Predictions of a model fitted to DFT for materials that may not exist (not simulated directly).

- germanium(110)/FeNi interface: ML-r2SCAN specific interface energy γi 1.8 J/m²
- indium arsenide (100)/Ir2Si interface: ML-r2SCAN specific interface energy γi 1.1 J/m²
- Zr on AlGaSb2(001): ML-r2SCAN specific interface energy γi -0.7 J/m²
- NiGa on 4H-SiC(0001): ML-r2SCAN specific interface energy γi 1.6 J/m²
- AlGaAs2(110)/Nb3Ga interface: ML-r2SCAN specific interface energy γi 0.7 J/m²
- indium phosphide (110)/titanium silicon carbide interface: ML-r2SCAN specific interface energy γi -0.9 J/m²
- RhGa on Si(001): ML-r2SCAN specific interface energy γi 0.4 J/m²
- Ni2Si on InAs(001): ML-r2SCAN specific interface energy γi 1.4 J/m²
- InAlP2(001)/HfRh3 interface: ML-r2SCAN specific interface energy γi -0.2 J/m²
- aluminum arsenide (110)/RhSn2 interface: ML-r2SCAN specific interface energy γi 0.9 J/m²
- InGaAs2(001)/RuGa interface: ML-r2SCAN specific interface energy γi 0.8 J/m²
- aluminum antimonide (001)/dicobalt silicide interface: ML-r2SCAN specific interface energy γi 1.3 J/m²
- AuCu on CdTe(001): ML-r2SCAN specific interface energy γi 0.7 J/m²
- Hf3Si2 on GaSb(001): ML-r2SCAN specific interface energy γi 0.8 J/m²
- AlGaSb2(110)/LaPd3 interface: ML-r2SCAN specific interface energy γi -0.2 J/m²
- beryllium telluride (110)/dihafnium silicide interface: ML-r2SCAN specific interface energy γi 1.0 J/m²